Machine-learning estimates, not calculations

SrBi2O4(100) covered by Au(111)
functional: ML-estimated r2SCAN+rVV10
remark: this method failed a lab check: work of separation
separation work: 0.6 J m⁻²

K3As(10-10) covered by CuSe2(010)
functional: ML-estimated r2SCAN+rVV10
remark: this method failed a lab check: work of separation
separation work: 0.6 J m⁻²